Estimates for ideal, clean interfaces

{"formula": "TaAs₂(201̄)/SrPd₅(101̄0) junction", "xc": "ML-predicted r2SCAN+rVV10", "work of interfacial separation [J m⁻²]": 2.83}
{"formula": "Pm-3m ScPd3(111) on P63/mmc MoS2(0001)", "xc": "ML-predicted r2SCAN+rVV10", "remark": "this method failed a lab check: work of separation", "work of interfacial separation [J m⁻²]": 1.36}
{"formula": "Fd-3m PrPt2(111) on Fm-3m Fe3Si(110)", "xc": "ML-predicted r2SCAN+rVV10", "work of interfacial separation [J m⁻²]": 3.24}
{"formula": "PtAl(100)/SrZn₂P₂(0001) junction", "xc": "ML-predicted r2SCAN+rVV10", "remark": "this method failed a lab check: work of separation", "work of interfacial separation [J m⁻²]": 1.64}
{"formula": "P21/m ZrTe3(10-1) on Fd-3m LaPt2(110)", "xc": "ML-predicted r2SCAN+rVV10", "work of interfacial separation [J m⁻²]": 1.7}
{"formula": "Tc(101̄0)/ZnSnP₂(100) junction", "xc": "ML-predicted r2SCAN+rVV10", "remark": "this method failed a lab check: work of separation", "work of interfacial separation [J m⁻²]": 2.68}
{"formula": "Pnma SrSnO3(010) on Pnma SrHfO3(010)", "xc": "ML-predicted r2SCAN+rVV10", "work of interfacial separation [J m⁻²]": 3.21}
{"formula": "In(110)/rhombohedral LaAlO₃(011̄2) junction", "xc": "ML-predicted r2SCAN+rVV10", "remark": "this method failed a lab check: work of separation", "work of interfacial separation [J m⁻²]": 1.2}
{"formula": "ZrMo₂O₈(001)/Ag₂SO₄(011) junction", "xc": "ML-predicted r2SCAN+rVV10", "work of interfacial separation [J m⁻²]": 0.67}
{"formula": "Na(110) on a MoB₂(101̄4) (rhombohedral MoB₂ structure) substrate", "xc": "ML-predicted r2SCAN+rVV10", "remark": "this method has passed no lab check, and failed one on pairs that react", "work of separation (WoS) [J m⁻²]": 1.59}
{"formula": "C2/m CoGe(100) on Cmcm FeAl6(001)", "xc": "ML-predicted r2SCAN+rVV10", "work of interfacial separation [J m⁻²]": 3}
{"formula": "Nb₃Ge(100)/SrSn₂As₂(0001) junction", "xc": "ML-predicted r2SCAN+rVV10", "work of interfacial separation [J m⁻²]": 2.1}